- hexagonal MoS2(0001)/AlInP2(100) [zincblende (110)] interface: ML-r2SCAN+rVV10 (remark: this method failed a lab check) work of separation 0.24 J/m2